Predictions of a model fitted to DFT for possibly hypothetical materials (not first-principles results)

ML-r2SCAN+rVV10 run on cubic Cs2SnPtCl6 (No. 225) finished: predicted E_gap with SO coupling = 0.67 eV
ML-r2SCAN run on cubic Rh4Pb3 (No. 220) finished: formation energy E_f calculated with spin–orbit coupling (SOC) = 0.06 eV atom⁻¹